Estimates, from a fitted model

# ML-estimated enthalpy of formation [eV per atom]; ML-estimated tensile modulus [GPa]; ML-estimated hardness [GPa]; ML-estimated thermal conductivity κ [W/(cm K)]
CeCoO$_{3}$ = -2.71 166 8.6 0.0487
Ti$_{2}$SnO$_{6}$ = -2.82 284 9.9 0.104
CoH$_{2}$ = 0.03 173 4.54 0.249
PdTl = -0.29 76 1.91 0.417
TbBrO = -3.27 70 2.82 0.0314
Y7Cr3H3O21 = -2.84 109 5.9 0.0277
NdO2 = -3.24 165 6.9 0.0462
Er2S = -1.47 103 2.59 0.106
TmMn$_{4}$ = -0.13 143 5.1 0.0471
YCoSe$_{3}$ = -1.18 85 3.29 0.0163
Rb$_{2}$KErCl$_{6}$ = -2.45 23.1 0.478 0.0099
SrCeS$_{3}$ = -2.27 69 2.57 0.0162
SrCe$_{0.94}$Y$_{0.06}$O$_{2.975}$ = -3.54 146 6.7 0.0325
Al2SiTe5 = -0.46 34.7 2.32 0.0171
BrO$_{3}$ = 0.03 25.2 1.62 0.0285
Re$_{3}$P$_{7}$ = -0.47 344 15.1 0.176